Rough figures, taken from calculations and perturbed at random.

For reference, the approximate r²SCAN with HSE06 band edges n-type Schottky barrier height for a CoIn₃ contact to GaN(101̄0) (remark: this method failed its lab check) is 1.53 eV.
Entry for the Si₀.₅Ge₀.₅/Si(110) interface containing Na interstitials (1.19×10¹⁴ cm⁻²) (remark: the alloy is an ordered stand-in): approximate HSE06 partitioning energy (bulk Si₀.₅Ge₀.₅ minus bulk Si) = about -0.24 eV.
Approximate r²SCAN (Ansatz, relaxing) per-defect segregation energy for a Σ = 3 (111) boundary in tungsten with boron occupying interstice 1 (3-fold cell): -2.91 eV.
The table lists the approximate r2SCAN partitioning energy (bulk In₀.₅Al₀.₅P minus bulk In₀.₅Ga₀.₅P) for Be in place of Al, Ga or In at the interface of In0.5Al0.5P on In0.5Ga0.5P(001) (1.55×10¹⁴ per cm²) as about 0.13 eV.
What does approximate r2SCAN give for the activation energy of diffusion of vanadium migration by the vacancy mechanism in Ir (Fm-3m, fcc, on Ir's site, paired with a vacancy of Ir)? 3.98 eV.
